These calculated values have been blurred a little, so none is exact

Calculations on the complex formed by substitutional tantalum on the hafnium site and hydrogen at an interstitial site (Ta_{Hf}–H_{i}) in ordered Hf0.5Zr0.5O2 (space group Pc) (ordered alloy) with approximate HSE yield an E_b for Ta_{Hf}[+] + H_{i}[-] -> (Ta_{Hf}–H_{i})[0] (energy released on pairing) of 0.39 eV.

Calculations on the complex formed by substitutional magnesium on the copper site and an oxygen vacancy (MgCu–VO) in cuprite (Cu2O) with approximate HSE (remark: Mg_Cu–v_O(0) has rearranged away from the named sites) yield an E_b for neutral pair from neutral constituents (energy released on pairing) of 0.45 eV.

Calculations on the complex formed by substitutional silicon on the aluminum site and substitutional zirconium on the aluminum site (SiAl–ZrAl) in alpha-Al2O3 with approximate HSE (remark: some electrons of Si_Al–Zr_Al(-4) may be the host's own; some electrons of Si_Al(-3) may be the host's own) yield an E_b for Fermi energy at the conduction band edge (energy released on pairing) of 2.04 eV.

With approximate HSE, we obtain for the complex formed by substitutional aluminum on the silicon site and a silicon-on-nitrogen antisite (AlSi–SiN) in β-Si3N4 an E_b for neutral pair from neutral constituents (energy released on pairing) of 3.08 eV.

Calculations on the complex formed by substitutional vanadium on the silicon site and interstitial carbon in 4H-SiC with approximate HSE yield an E_b for vanadium_{Si}[-] + C_{i}[0] -> (vanadium_{Si}–C_{i})[-] (energy released on pairing) of 1.86 eV.

With approximate HSE, we obtain for the complex formed by substitutional strontium on the hafnium site and substitutional zirconium on the hafnium site (SrHf–ZrHf) in baddeleyite-type HfO2 an E_b for Sr_{Hf}[2-] + Zr_{Hf}[0] -> (Sr_{Hf}–Zr_{Hf})[2-] (energy released on pairing) of -0.05 eV.

With approximate HSE, we obtain for the complex formed by substitutional oxygen on the arsenic site and substitutional silicon on the gallium site (OAs–SiGa) in ZB GaAs an E_b for O_{As}[+] + Si_{Ga}[+] -> (O_{As}–Si_{Ga})[2+] (energy released on pairing) of 0.31 eV.

With approximate HSE, we obtain for the complex formed by substitutional beryllium on the boron site and hydrogen at an interstitial site (Be_{B}–H_{i}) in hexagonal BN an E_b for Be_{B}[-] + H_{i}[+] -> (Be_{B}–H_{i})[0] (energy released on pairing) of 1.49 eV.

Calculations on the complex formed by substitutional tin on the gallium site and a gallium vacancy (SnGa–VGa) in β-Ga2O3 (space group C2/m) with approximate HSE (remark: Sn_Ga–v_Ga can rearrange into a lower defect; v_Ga can rearrange into a lower defect) yield an E_b for neutral pair from neutral constituents (energy released on pairing) of 3.06 eV.

With approximate HSE, we obtain for C on S's site next to Ta on W's site in 2H-WS2 (space group P63/mmc) an E_b for C_{S}[0] + Ta_{W}[-] -> (C_{S}–Ta_{W})[-] (energy released on pairing) of -0.38 eV.

Calculations on Hf on Al's site next to O on N's site in wurtzite AlN (space group P63mc) with approximate HSE yield an E_b for Fermi energy at mid-gap (energy released on pairing) of -1.07 eV.

With approximate HSE, we obtain for the complex formed by substitutional sodium on the calcium site and hydrogen at an interstitial site (Na_{Ca}–H_{i}) in Ca1 F2 (space group Fm-3m) an E_b for neutral pair from neutral constituents (energy released on pairing) of 6.25 eV.

Calculations on the complex formed by substitutional oxygen on the arsenic site and hydrogen at an interstitial site (O_{As}–H_{i}) in cubic AlAs with approximate HSE yield an E_b for Fermi energy at the valence band edge (energy released on pairing) of 0.01 eV.

Calculations on the complex formed by substitutional tin on the gallium site and substitutional tin on the gallium site (SnGa–SnGa) in alpha-GaN with approximate HSE yield an E_b for Fermi energy at the conduction band edge (energy released on pairing) of -0.42 eV.

With approximate HSE, we obtain for the complex formed by substitutional gallium on the indium site and substitutional silicon on the indium site (GaIn–SiIn) in bixbyite In2O3 (space group Ia-3) an E_b for neutral pair from neutral constituents (energy released on pairing) of 0.23 eV.

With approximate HSE, we obtain for the complex formed by substitutional lanthanum on the strontium site and a titanium vacancy (LaSr–VTi) in tetragonal SrTiO3 (space group I4/mcm) (remark: sensitive to the host's soft mode; the perfect host can distort, which the reference lacks; La_Sr–v_Ti can rearrange into a lower defect; v_Ti can rearrange into a lower defect) an E_b for Fermi energy at mid-gap (energy released on pairing) of 0.23 eV.